LaRu on amorphous HfO2 by ML-DFT-r2SCAN (remark: a learned potential made the glass) => unrelaxed W$_{ad}$ 2.64 J m-2
Rb$_6$Si$_4$Te$_{15}$Se$_4$ in C2, #5 by ML-DFT-HSE06 => predicted VBM–CBM gap 1.66 eV